ML estimates for possibly hypothetical materials.

Calculations on SrNb4CuPF27 (space group P4/nmm) with ML-r2SCAN yield a ΔHf of -3.21 eV/atom.
With ML-r2SCAN, we obtain for Mo1 O6 Te1 (space group R-3) a ΔHf of -1.45 eV/atom.
Calculations on Li2V(IrO3)(PO4) (space group P21) with ML-r2SCAN+U yield a ΔHf of -2.19 eV/atom.
Calculations on Cr1 Mg1 O4 (space group P2/c) with ML-HSE06 yield a ΔHf of -1.94 eV/atom.
Calculations on Mg3 Mo1 O6 (space group Fm-3m) with ML-r2SCAN+U yield a ΔHf of -2.54 eV/atom.
Calculations on Al2 Hg3 Mg10 Pd12 Rh1 (space group P4/mmm) with ML-r2SCAN yield a ΔHf of -0.67 eV/atom.
With ML-HSE06, we obtain for H2 Hg8 Mg3 S2 Se9 (space group Cmc21) a ΔHf of -0.53 eV/atom.
With ML-HSE06, we obtain for Ca2 Nb1 S6 Tl1 (space group R-3) a ΔHf of -1.19 eV/atom.
Calculations on (H3O)4HfWF12 (space group C2/m) with ML-r2SCAN+rVV10 yield a ΔHf of -2.04 eV/atom.
Calculations on Fe2 Ga2 Hf1 Sc2 Ti1 (space group P4/mmm) with ML-r2SCAN yield a ΔHf of -0.32 eV/atom.
Calculations on NiSrP2O7 (space group P21) with ML-r2SCAN+U yield a ΔHf of -2.62 eV/atom.
With ML-r2SCAN, we obtain for Al4 O3 Pd1 Y2 (space group P-4m2) a ΔHf of -2.05 eV/atom.
Calculations on Ag1 Ba1 In2 (space group Cmcm) with ML-r2SCAN yield a ΔHf of -0.45 eV/atom.
Calculations on Mn2Co3NiSb2P2 (space group Pm) with ML-r2SCAN yield a ΔHf of -0.33 eV/atom.
Calculations on Co1 Pt2 Sb1 (space group Cmmm) with ML-r2SCAN yield a ΔHf of -0.10 eV/atom.
With ML-r2SCAN, we obtain for Yb3Al7 (space group Cmmm) a ΔHf of -0.38 eV/atom.
Calculations on N29 Ti22 (space group C2/m) with ML-r2SCAN yield a ΔHf of -1.66 eV/atom.
Calculations on Al8 O14 Sn1 (space group Pcca) with ML-r2SCAN yield a ΔHf of -3.06 eV/atom.
With ML-r2SCAN, we obtain for B7 Mg3 O13 S1 (space group I-4c2) a ΔHf of -2.60 eV/atom.
Calculations on Mo2 Na1 O15 P3 Ti1 Tl1 (space group P-1) with ML-r2SCAN+U yield a ΔHf of -2.39 eV/atom.
With ML-r2SCAN, we obtain for Cu2 Ga7 Ir1 (space group P4/mnc) a ΔHf of -0.19 eV/atom.
With ML-r2SCAN, we obtain for Co1 In3 Zr4 (space group I4/mmm) a ΔHf of -0.31 eV/atom.
With ML-r2SCAN+rVV10, we obtain for Bi2Cu2ScO4Se2 (space group I4/mmm) a ΔHf of -1.49 eV/atom.
Calculations on O24 P6 Rh1 Ta3 (space group R3) with ML-r2SCAN+U yield a ΔHf of -2.60 eV/atom.